Surrogate-model predictions

| Crystal | Theory | Remark | Work of interfacial separation [J m-2] |
|---|---|---|---|
| P4/mmm FeNi(001) on I23 Bi12GeO20(100) | surrogate r2SCAN+rVV10 | this method failed a lab check: work of separation | 1.75 |
| Pnma Ru4Si3(001) on Fm-3m NaCl(100) | surrogate r2SCAN+rVV10 | this method failed a lab check: work of separation | 0.64 |
| Fm-3m VH2(111) on Fm-3m ScS(100) | surrogate r2SCAN+rVV10 | - | 1.09 |
| hexagonal PtSb(101̄0)/rhombohedral Sb₂Te₃(0001) interface | surrogate r2SCAN+rVV10 | this method failed a lab check: work of separation | 0.32 |
| Pnma Ni2Si(100) on P21/m HfSe3(001) | surrogate r2SCAN+rVV10 | this method failed a lab check: work of separation | 1.49 |
| hexagonal PtSn(101̄0)/tetragonal ZnSnP₂(101) interface | surrogate r2SCAN+rVV10 | this method failed a lab check: work of separation | 1.41 |
| fcc Pt(111)/trigonal BaMg₂Bi₂(0001) interface | surrogate r2SCAN+rVV10 | this method failed a lab check: work of separation | 2.35 |
| β′-NbRu(101)/orthorhombic CaSO₄(100) interface | surrogate r2SCAN+rVV10 | this method failed a lab check: work of separation | 0.85 |